Estimated by a model fitted to DFT

Im-3m W(100) on Pnnm CaBr2(100) by surrogate r²SCAN+rVV10 (remark: this method failed a lab check: work of separation) -> separation work 0.83 J m-2
NdN (100) (Fm-3m) on top of CaWO4 (001) (I41/a) by surrogate r²SCAN+rVV10 -> separation work 1.13 J m-2
Cmcm SrSn(010) on Pm-3m LaPb3(110) by surrogate r²SCAN+rVV10 -> separation work 1.06 J m-2
HfZrO4 (001) (P21) [ferroelectric hafnia (100)] on top of HoN (100) (Fm-3m) by surrogate r²SCAN+rVV10 -> separation work 1.68 J m-2
Pnma SrHfO3(010) on R-3m CuAlO2(01-12) by surrogate r²SCAN+rVV10 -> separation work 1.77 J m-2
HoRh (100) (Pm-3m) on top of PrH2 (111) (Fm-3m) by surrogate r²SCAN+rVV10 -> separation work 2.8 J m-2
MnPt (001) (P4/mmm) on top of BaMoO4 (001) (I41/a) by surrogate r²SCAN+rVV10 (remark: this method failed a lab check: work of separation) -> separation work 1.21 J m-2
LiTl (100) (Pm-3m) on top of HoRh (111) (Pm-3m) by surrogate r²SCAN+rVV10 -> separation work 2.22 J m-2
Fm-3m VN(100) on Cmc21 MoP2(010) by surrogate r²SCAN+rVV10 -> separation work 1.27 J m-2
Pm-3m TbHg(110) on Fm-3m TaN(100) by surrogate r²SCAN+rVV10 -> separation work 2.27 J m-2
interface between Ce (111) and LaInO3 (001) (orthorhombic perovskite structure) by surrogate r²SCAN+rVV10 (remark: this method failed a lab check: a work of adhesion's change between two substrates) -> ideal work of separation (W_sep) 3.29 J m-2
Ni3P (110) (I-4) on top of LaPb3 (111) (Pm-3m) by surrogate r²SCAN+rVV10 -> separation work 1.88 J m-2
Fd-3m YPt2(110) on P4/mmm FePt(001) by surrogate r²SCAN+rVV10 -> separation work 3.56 J m-2
TmAu (100) (Pm-3m) on top of MgS (100) (Fm-3m) by surrogate r²SCAN+rVV10 (remark: this method failed a lab check: work of separation) -> separation work 1.47 J m-2
I-42m Cu2ZnSiTe4(110) on Pm-3m BaSnO3(100) by surrogate r²SCAN+rVV10 -> separation work 0.77 J m-2
Co2B (110) (I4/mcm) on top of Mo3Ga (100) (Pm-3n) by surrogate r²SCAN+rVV10 -> separation work 5.16 J m-2
I-43d Cu15Si4(100) on I4/m Ti4O5(001) by surrogate r²SCAN+rVV10 -> separation work 1.98 J m-2
PdSi (111) (Pnma) on top of Er (0001) (P63/mmc) by surrogate r²SCAN+rVV10 -> separation work 3.52 J m-2
Be(0001) on LaInO3(001) (orthorhombic perovskite structure) by surrogate r²SCAN+rVV10 (remark: this method failed a lab check: a work of adhesion's change between two substrates) -> ideal work of separation (W_sep) 1.75 J m-2
I4/mcm Co2B(211) on P212121 BaGeO3(001) by surrogate r²SCAN+rVV10 (remark: this method failed a lab check: work of separation) -> separation work 0.87 J m-2
W (100) (Im-3m) on top of LaCd (100) (Pm-3m) by surrogate r²SCAN+rVV10 -> separation work 2.83 J m-2
Ca (111) (Fm-3m) on top of BaTiSi3O9 (0001) (P-6c2) by surrogate r²SCAN+rVV10 (remark: this method failed a lab check: work of separation) -> separation work 1.71 J m-2
Pd7Se2 (001) (P21/c) on top of Mo (110) (Im-3m) by surrogate r²SCAN+rVV10 -> separation work 3.73 J m-2
CuTe (001) (Pmmn) on top of RbSmS2 (10-14) (R-3m) by surrogate r²SCAN+rVV10 (remark: this method failed a lab check: work of separation) -> separation work 0.29 J m-2
CaSnO3 (01-12) (R-3) on top of B6As (01-12) (R-3m) by surrogate r²SCAN+rVV10 -> separation work 3.03 J m-2
Co2MnSi (111) (Fm-3m) on top of AgCuS (010) (Cmcm) by surrogate r²SCAN+rVV10 (remark: this method failed a lab check: work of separation) -> separation work 2.54 J m-2
SrMg2Sb2 (10-11) (P-3m1) on top of TeO2 (101) (P41212) by surrogate r²SCAN+rVV10 -> separation work 0.91 J m-2
TbHg (111) (Pm-3m) on top of Li3Sb (111) (Fm-3m) by surrogate r²SCAN+rVV10 (remark: this method failed a lab check: work of separation) -> separation work 1.33 J m-2
YPd3 (111) (Pm-3m) on top of ScF3 (110) (Pm-3m) by surrogate r²SCAN+rVV10 (remark: this method failed a lab check: work of separation) -> separation work 0.87 J m-2
Rh2P (111) (Fm-3m) on top of NiSi2 (111) (Fm-3m) by surrogate r²SCAN+rVV10 -> separation work 3.28 J m-2
HfB2 (10-11) (P6/mmm) on top of TiW (110) (Fd-3m) [bcc (110)] by surrogate r²SCAN+rVV10 -> separation work 4.73 J m-2
Sr (0001) (P63/mmc) on top of CdSnAs2 (110) (I-42d) by surrogate r²SCAN+rVV10 (remark: this method failed a lab check: work of separation) -> separation work 1.61 J m-2